Formula  Symmetry  Theory  B0 [GPa]
LaGa5Si2  Immm, orthorhombic  ML-DFT-r2SCAN  70
BaMg8Al4  I4/mmm  ML-DFT-r2SCAN  45.4